Estimated by a model fitted to DFT

{"compound": "Os(0001) on Ti-ended Ti2SC(0001) (211 MAX structure)", "method": "ML-estimated r2SCAN+rVV10", "remark": "this method has passed no lab check, and failed one on pairs that react", "ideal work of separation (W_sep) [J/m2]": 5.65}
{"compound": "P63/mmc C(0001) on P-31c Ti3O(10-10)", "method": "ML-estimated r2SCAN+rVV10", "separation work [J/m2]": 1.28}
{"compound": "LiI (111) (Fm-3m) on a GeO2 (100) (P42/mnm) substrate", "method": "ML-estimated r2SCAN+rVV10", "separation work [J/m2]": 0.46}
{"compound": "Sr (001) bonded to MoC (10−10)", "method": "ML-estimated r2SCAN+rVV10", "remark": "this method has passed no lab check, and failed one on pairs that react", "ideal work of separation (W_sep) [J/m2]": 2.24}
{"compound": "Li (110) bonded to TaC (001)", "method": "ML-estimated r2SCAN+rVV10", "remark": "this method has passed no lab check, and failed one on pairs that react", "ideal work of separation (W_sep) [J/m2]": 1.79}
{"compound": "CoSn (10-10) (P6/mmm) on a Cu6Sn5 (110) (C2/c) substrate", "method": "ML-estimated r2SCAN+rVV10", "separation work [J/m2]": 2.76}
{"compound": "P63/mmc Ru(0001) on Fd-3m LaRu2(111)", "method": "ML-estimated r2SCAN+rVV10", "separation work [J/m2]": 3.28}
{"compound": "P63/mmc Nb2AlC(0001) on F-43m AlAs(110)", "method": "ML-estimated r2SCAN+rVV10", "remark": "this method failed a lab check: work of separation", "separation work [J/m2]": 2.88}